Machine-learning estimates, not calculations

At the ML-HSE level, an As–Y defect pair (As_O–Y_Hf) in monoclinic hafnia (P21/c) (remark: shallow levels aren't counted) shows a transition level above valence band (0/-2) of 2.74 eV.

According to ML-predicted HSE, a Mg–W defect pair (Mg_Zr–W_Hf) in HZO (Pc) (ordered alloy structure) (remark: shallow levels aren't counted) has a transition level above valence band (-2/-3) of 5 eV.

At the ML-estimated HSE level, a P–Cl defect pair (P_N–Cl_i) in wurtzite gallium nitride (remark: shallow levels aren't counted) shows a transition level above valence band (+2/+1) of 0.19 eV.

According to ML-predicted HSE, a Sn–O defect pair (Sn_Al–O_i) in α-aluminum oxide (remark: shallow levels aren't counted) has a transition level above valence band (-1/-3) of 6.43 eV.

According to estimated HSE, a N–Sn defect pair (N_P–Sn_In) in ZB indium phosphide (remark: shallow levels aren't counted) has a transition level above valence band (+1/0) of 1.26 eV.

At the surrogate HSE level, Mo on Si's site next to interstitial H in diamond cubic Si (Fd-3m) (remark: shallow levels aren't counted) shows a transition level above valence band (+1/0) of 0.75 eV.

According to ML-predicted HSE, P on O's site next to S on O's site in bixbyite In2O3 (Ia-3) (remark: shallow levels aren't counted) has a transition level above valence band (+5/+3) of 1.12 eV.

According to ML-HSE, C on Ge's site next to Si on Ge's site in rutile GeO2 (P42/mnm) (remark: shallow levels aren't counted) has a transition level above valence band (+1/0) of 0.38 eV.